These calculated values have been blurred a little, so none is exact.

Note that the approximate r2SCAN binding energy (positive if they attract) (W_Hf(+1) + v_Zr(-4) → W_Hf–v_Zr(-3)) for a vacancy–W defect pair (V_Zr–W_Hf) in ordered Hf0.5Zr0.5O2 (Pc, No. 7, an ordered alloy) (remark: v_Zr can rearrange into a lower defect; a level of W_Hf–v_Zr may be missing) is 1.33 eV.
In the approximate PBE0 description of a vacancy–O defect pair (V_B–O_N) in BN (F-43m, No. 216), the binding energy (positive if they attract) (O_N(+1) + v_B(-1) → O_N–v_B(0)) is about 2.8 eV.
For the binding energy (positive if they attract) (Ga_Si(-1) + H_i(+1) → Ga_Si–H_i(0)) for Ga on Si's site next to interstitial H in 4H-SiC (P63mc), the approximate r2SCAN value is about 1.0 eV.
Method: approximate HSE06; property: binding energy (positive if they attract) (N_O(0) + N_O(+3) → N_O–N_O(+3)); structure: a N–N defect pair (N_O–N_O) in wurtzite ZnO (remark: the host may rearrange around N_O–N_O(+3); the host may rearrange around N_O(+3)); value: about 3.95 eV.
[approximate PBE0] The binding energy (positive if they attract) (La_Hf(+1) + Zr_Hf(0) → La_Hf–Zr_Hf(+1)) for a Zr–La defect pair (Zr_Hf–La_Hf) in ferroelectric orthorhombic HfO2 (remark: the host may rearrange around La_Hf–Zr_Hf(+1); the host may rearrange around La_Hf(+1)) is 0.4 eV.
For a Zr–Ga defect pair (Zr_Si–Ga_Si) in low quartz (SiO2), approximate r2SCAN gives the binding energy (positive if they attract) (Ga_Si(0) + Zr_Si(0) → Ga_Si–Zr_Si(0)) as 0.12 eV.
The predicted binding energy (positive if they attract) (Zr_La(+1) + v_La(-3) → Zr_La–v_La(-2)) for a vacancy–Zr defect pair (V_La–Zr_La) in hexagonal La2O3, using approximate r2SCAN, is about 0.64 eV.
We report the approximate HSE06 binding energy (positive if they attract) (Ta_Sn(+1) + Zn_Sn(-1) → Ta_Sn–Zn_Sn(0)) for Ta on Sn's site next to Zn on Sn's site in rutile SnO2 (P42/mnm) as 1.01 eV.
Q: What is the approximate r2SCAN binding energy (positive if they attract) (N_P(0) + N_P(0) → N_P–N_P(0)) for a N–N defect pair (N_P–N_P) in zinc-blende InP (F-43m, No. 216)? A: about 0.1 eV.
The binding energy (positive if they attract) (Fermi level at mid-gap) that approximate HSE06 assigns to F on O's site next to a vacancy of Al in α-Al2O3 (R-3c) (remark: v_Al can rearrange into a lower defect) is about 1.8 eV.
[approximate HSE06] The binding energy (positive if they attract) (Sr_Hf(-1) + Zr_Hf(0) → Sr_Hf–Zr_Hf(-1)) for Sr on Hf's site next to Zr on Hf's site in monoclinic HfO2 (P21/c) is about 0.1 eV.
For Al on Sc's site next to N on O's site in cubic Sc2O3 (Ia-3), the binding energy (positive if they attract) (Al_Sc(0) + N_O(+2) → Al_Sc–N_O(+2)) expected from approximate HSE06 is about 1.36 eV.
Approximate HSE06 predicts the binding energy (positive if they attract) (Fermi level at the conduction band's bottom) for a La–Al defect pair (La_Zr–Al_Zr) in ordered Hf0.5Zr0.5O2 (Pc, No. 7, an ordered alloy) to be 0.39 eV.
Next is a Mn–Au defect pair (Mn_i–Au_Si) in c-Si, where approximate HSE06 puts the binding energy (positive if they attract) (Fermi level at the valence band's top) at about 0.74 eV.
With exchange and correlation described by approximate PBE0, the binding energy (positive if they attract) (Ba_Hf(0) + S_O(+2) → Ba_Hf–S_O(+2)) for a S–Ba defect pair (S_O–Ba_Hf) in monoclinic HfO2 (remark: the host may rearrange around Ba_Hf(0)) is 3.80 eV.
Applied to a Sr–N defect pair (Sr_La–N_O) in hexagonal La2O3, approximate HSE06 gives the binding energy (positive if they attract) (Fermi level at mid-gap) as about -0.73 eV.
